Surrogate-model predictions

crystal & method & remark & result \\
\hline
bcc tantalum (110) grown on spinel zinc thioaluminate (110) & ML-estimated r²SCAN+rVV10 & this method failed a lab check: work of separation & interface separation energy 2.2 J m⁻² \\
P63/mmc Lu(0001) on Fm-3m NaCl(100) & ML-estimated r²SCAN+rVV10 & this method failed a lab check: work of separation & interface separation energy 0.5 J m⁻² \\
I4/mmm Gd2BiO2(001) on P-1 HfZrO4(101) [baddeleyite (-101)] & ML-estimated r²SCAN+rVV10 & this method failed a lab check: work of separation & interface separation energy 2.2 J m⁻² \\
Pm-3m YPt3(110) on Pm-3m RbAu(110) & ML-estimated r²SCAN+rVV10 & this method failed a lab check: work of separation & interface separation energy 2 J m⁻² \\
cubic chromium nitride (100) grown on cubic zinc gallate (100) & ML-estimated r²SCAN+rVV10 & - & interface separation energy 2.2 J m⁻² \\
orthorhombic strontium zinc oxide (001) grown on trigonal hafnium diselenide (0001) & ML-estimated r²SCAN+rVV10 & - & interface separation energy 0.5 J m⁻² \\
anti-ThCr2Si2-type Gd2BiO2 (001) grown on cubic scandium arsenide (100) & ML-estimated r²SCAN+rVV10 & - & interface separation energy 1.7 J m⁻² \\
Pbcm TlF(100) on P63/mmc WS2(0001) & ML-estimated r²SCAN+rVV10 & - & interface separation energy 0.3 J m⁻² \\
cubic TaIr3 (111) grown on hexagonal titanium (10-10) & ML-estimated r²SCAN+rVV10 & - & interface separation energy 5.3 J m⁻² \\
orthorhombic dinickel germanide (100) grown on cubic TmMg (110) & ML-estimated r²SCAN+rVV10 & - & interface separation energy 3.3 J m⁻² \\
trigonal thulium oxysulfide (0001) grown on trigonal tin disulfide (0001) & ML-estimated r²SCAN+rVV10 & - & interface separation energy 0.5 J m⁻² \\
monoclinic Ga4GeO8 (20-1) grown on hexagonal BaAgP (0001) & ML-estimated r²SCAN+rVV10 & - & interface separation energy 1 J m⁻² \\
Fm-3m VN(100) on Cmc21 SrBi2Ta2O9(100) & ML-estimated r²SCAN+rVV10 & this method failed a lab check: work of separation & interface separation energy 1.3 J m⁻² \\
I-4 Ni3P(110) on P-3m1 SrMg2As2(0001) & ML-estimated r²SCAN+rVV10 & this method failed a lab check: work of separation & interface separation energy 1.3 J m⁻² \\
palladium (001) on a TiAl-terminated Ti3AlC (001) substrate & ML-estimated r²SCAN+rVV10 & this method has passed no lab check, and failed one on pairs that react & work of interfacial separation per unit area 4.5 J m⁻² \\
Fm-3m Th(111) on I4/mcm V5Si3(101) & ML-estimated r²SCAN+rVV10 & - & interface separation energy 3.1 J m⁻² \\
hexagonal NdGa2 (10-11) grown on orthorhombic AlInN2 (100) [wurtzite (11-20)] & ML-estimated r²SCAN+rVV10 & this method failed a lab check: work of separation & interface separation energy 2.2 J m⁻² \\
trigonal Ni2In3 (0001) grown on cubic zinc sulfide (111)A & ML-estimated r²SCAN+rVV10 & this method failed a lab check: work of separation & interface separation energy 1.3 J m⁻² \\
P4/mmm MnPd(101) on Im-3m Cr(110) & ML-estimated r²SCAN+rVV10 & - & interface separation energy 3.5 J m⁻² \\
tetragonal molybdenum disilicide (001) grown on tetragonal diiron boride (001) & ML-estimated r²SCAN+rVV10 & - & interface separation energy 4.6 J m⁻² \\
hexagonal Hf5Si3 (10-10) grown on hexagonal rhenium (10-10) & ML-estimated r²SCAN+rVV10 & - & interface separation energy 5.3 J m⁻² \\
fluorite-type nickel disilicide (110) grown on cubic PtAl (110) & ML-estimated r²SCAN+rVV10 & - & interface separation energy 3.1 J m⁻² \\
P6/mmm MgB2(10-11) on Fd-3m ZrMo2(111) & ML-estimated r²SCAN+rVV10 & - & interface separation energy 3.9 J m⁻² \\
Ir(001) on Ta-ended Ta2N(10−11) (ε-Fe2N structure) & ML-estimated r²SCAN+rVV10 & this method has passed no lab check, and failed one on pairs that react & work of interfacial separation per unit area 6.1 J m⁻² \\
cubic scandium arsenide (100) grown on orthorhombic platinum monogermanide (001) & ML-estimated r²SCAN+rVV10 & - & interface separation energy 1.2 J m⁻² \\
Cmcm ZrGe2(010) on I-42m Cu2ZnGeS4(001) & ML-estimated r²SCAN+rVV10 & this method failed a lab check: work of separation & interface separation energy 1.6 J m⁻² \\
cubic TiIr3 (111) grown on orthorhombic silicon disulfide (100) & ML-estimated r²SCAN+rVV10 & this method failed a lab check: work of separation & interface separation energy 1.7 J m⁻² \\
monoclinic Pd5B2 (201) grown on tetragonal yttrium disilicide (101) & ML-estimated r²SCAN+rVV10 & - & interface separation energy 3.4 J m⁻² \\
tetragonal Nb21S8 (110) grown on tetragonal CoPt (001) & ML-estimated r²SCAN+rVV10 & - & interface separation energy 4.6 J m⁻² \\
cubic silicon (110) grown on orthorhombic antimony trisulfide (101) & ML-estimated r²SCAN+rVV10 & - & interface separation energy 1.3 J m⁻² \\
hexagonal titanium diboride (10-12) grown on monoclinic Nb6C5 (021) & ML-estimated r²SCAN+rVV10 & - & interface separation energy 3.7 J m⁻² \\
P6/mmm CoSn(10-10) on I-42d AgGaS2(110) & ML-estimated r²SCAN+rVV10 & this method failed a lab check: work of separation & interface separation energy 1.6 J m⁻² \\